Task: estimate the ML-DFT (r2SCAN) result for ZnTiB2O6 (R-3, no. 148).
Answer: B_0 177 GPa

Task: estimate the ML-DD-RSH-CAM result for the Cu interstitial in Si (silicon) (Cmcm, no. 63) (remark: further charges may be stable).
Answer: (+/0) level relative to the valence band maximum 0.97 eV

Task: estimate the ML-r²SCAN with HSE06 band edges result for the silicon(001)–ScNi2 interface, with Mg segregated at the interface (remark: this method failed a lab check).
Answer: Schottky barrier Φ_n 0.35 eV

Q: What does ML-r²SCAN+rVV10 with HSE06 band edges give for the iridium(100)/monolayer hafnium disulfide junction (remark: this method failed a lab check)?
A: The Schottky barrier Φ_n is 0.67 eV.

Q: What does ML-hybrid DFT (HSE06) give for MoIrO4 (Cmcm, no. 63)?
A: The estimated energy band gap is 0.20 eV.

Q: What does ML-r²SCAN+rVV10 give for BaSb2S4 (Pnma, no. 62)?
A: The heat of formation is -0.98 eV per atom.

Q: What does ML-r²SCAN+rVV10 with HSE06 band edges give for Pna2_1 magnesium silicon nitride (100) contacted by Pnma Pd3B(010) (remark: this method failed a lab check)?
A: The Schottky barrier Φ_n is 3.47 eV.

Task: estimate the ML-r²SCAN+rVV10 result for amorphous hafnium silicon aluminum oxynitride (Si/(Hf+Si+Al) = 0.17, Al/(Hf+Si+Al) = 0.13, N/(N+O) = 0.5) (remark: a learned potential made the glass).
Answer: mass per unit volume 8.29 g/cm3